Predictions of a model fitted to DFT for materials that may not exist:

BeAlPTe (space group R3m, rhombohedral), at 300 K; ML-DFT-r2SCAN; lattice thermal conductivity κ$_{pure}$ of isotopically pure material 63 W/(m K)